Predictions of a model fitted to DFT for known or invented materials (not calculations):

| Compound | Symmetry | System | Method | Remark | (+/0) charge transition level below the CBM [eV] |
|---|---|---|---|---|---|
| FrRh₂Ge₄S₆ | Pbca | V_Rh | ML-r²SCAN with HSE06 band edges | further charges may be stable | 1.1 |
| CsAuSiSe₃ | C2/m | H_Se | ML-DFT-HSE06 | further charges may be stable | 1.6 |
| AlPO4 | P2 | interstitial Al | ML-r²SCAN with HSE06 band edges | further charges may be stable | 2.0 |
| Cu₃NbTe₄ | P4̄3m | Hᵢ | ML-DFT-HSE06 | further charges may be stable | 0.9 |
| Li6BiSb | R-3m | Sb on Bi's site | ML-r²SCAN with HSE06 band edges | further charges may be stable | 1.3 |
| Ag₂CdGeTe₃Se | Cm | Hᵢ | ML-DFT-HSE06 | further charges may be stable | 0.0 |
| defect chalcopyrite MgGa₂Se₄ | - | Se_Mg | ML-DD-RSH-CAM | further charges may be stable | 2.3 |
| BaIn2O4 | P21/m | Br on O's site | ML-r²SCAN with HSE06 band edges | further charges may be stable | 0.0 |
| AuAlN₂ | Pna2₁ | C_N | ML-r²SCAN with HSE06 band edges | further charges may be stable | 1.6 |
| Ca₂PtSnO₆ | P2₁/c | F_O | ML-DFT-HSE06 | further charges may be stable | 0.9 |
| GaAs | F-43m | Ga on As's site | ML-r²SCAN with HSE06 band edges | further charges may be stable | 1.2 |
| Mg₂VN₃ | Cmc2₁ | S_N | ML-DFT-HSE06 | further charges may be stable | 0.9 |
| Mg2P2Se6 | R-3 | S on Se's site | ML-r²SCAN+rVV10 with HSE06 band edges | further charges may be stable | 2.9 |
| AcV₃O₉ | P2₁/m | Hᵢ | ML-DD-RSH-CAM | further charges may be stable | 2.3 |
| Sr₂MnBiSb | Cmc2₁ | V_Sb | ML-r²SCAN+rVV10 with HSE06 band edges | further charges may be stable | 0.2 |
| FeSe₂ | P2₁/c | Hᵢ | ML-DFT-HSE06 | further charges may be stable | 0.6 |
| La₃CuGeSe₇ | P6₃ | Mn_Cu | ML-DFT-HSE06 | further charges may be stable | 0.3 |
| Sr2GaSiP | P21/m | O on P's site | ML-DFT-HSE06 | further charges may be stable | 0.0 |
| SiC | R3m | P on C's site | ML-r²SCAN with HSE06 band edges | further charges may be stable | 0.1 |
| LiGdSi₂O₆ | C2/c | Gd_Si | ML-DFT-HSE06 | further charges may be stable | 5.9 |
| CrSb3Se6 | Cm | Se on Cr's site | ML-DFT-HSE06 | further charges may be stable | 0.7 |
| AlAm₃O₆ | Cmc2₁ | Hᵢ | ML-r²SCAN with HSE06 band edges | further charges may be stable | 1.0 |
| Mg₃V₂O₈ | R3̄m | Al_Mg | ML-DFT-HSE06 | further charges may be stable | 0.9 |
| GeO₂ | Pbcn | N_O | ML-DFT-HSE06 | further charges may be stable | 2.9 |